Surrogate-model predictions

tetragonal pentatantalum trisilicide (101)/hexagonal aluminum nitride (11-20) by estimated r²SCAN+rVV10 (remark: this method failed a lab check: work of separation) -> work of separation 2.8 J/m²
iron (110) deposited on palladium silicide (11−21) by estimated r²SCAN+rVV10 (remark: this method has passed no lab check, and failed one on pairs that react) -> work of separation 3.9 J/m²
oP10-CrB4 (001)/cubic argon (111) by estimated r²SCAN+rVV10 (remark: this method failed a lab check: work of separation) -> work of separation 0.3 J/m²
Pm-3m RuAl(111) on I41/amd TiO2(101) by estimated r²SCAN+rVV10 (remark: this method failed a lab check: work of separation) -> work of separation 1.6 J/m²
monoclinic Pd7Se2 (10-1)/orthorhombic YGe (001) by estimated r²SCAN+rVV10 -> work of separation 3.1 J/m²
P4/nmm InBi(001) on P4132 Mo3Al2C(100) by estimated r²SCAN+rVV10 -> work of separation 1.9 J/m²
trigonal Zr5Te6 (11-20)/hexagonal palladium monotelluride (0001) by estimated r²SCAN+rVV10 -> work of separation 2 J/m²
oP10-CrB4 (101)/cubic SrHg (100) by estimated r²SCAN+rVV10 -> work of separation 2.5 J/m²
pyroxene-type BiGaO3 (010)/cubic lead fluoride (111) by estimated r²SCAN+rVV10 -> work of separation 0.3 J/m²
L12 VRh3 (111)/rhombohedral bismuth telluride (0001) by estimated r²SCAN+rVV10 (remark: this method failed a lab check: work of separation) -> work of separation 1.4 J/m²
hexagonal niobium diselenide (0001)/trigonal Zr5Te6 (10-10) by estimated r²SCAN+rVV10 -> work of separation 0.5 J/m²